About these data: all values are estimated by a machine-learned model of the named method and are neither calculated nor measured. Some random noise has been added.

The ML-HSE06 binding energy (neutral pair relative to its separate neutral parts, positive if bound) for silicon with Zn substituting for Si sitting right next to interstitial Ni is 1.8 eV.
According to ML-r2SCAN, the relaxed adhesion energy (work per area to split the interface, minimized over which surface keeps the impurity) for an overlayer of Ir(111) on rock salt-type VN(001) with 6.5e14 atoms/cm² of B at the buried interface (remark: not checked against measurements) equals 2.3 J/m².
In this work, the dopant segregation energy for BaSi6 (relaxed from COD 8103027) on Si(001) with one Cu atom in an interstitial position at the interface (remark: an idealized interface) at the ML-r2SCAN level is -1.09 eV.
For In on the Si sublattice at the buried interface of Pt2Sn3 (relaxed from COD 1522860)-covered Si(110) (remark: an idealized interface), we find the ML-r2SCAN dopant segregation energy (positive if the dopant prefers the semiconductor interior to every interface site) to be -1.46 eV.
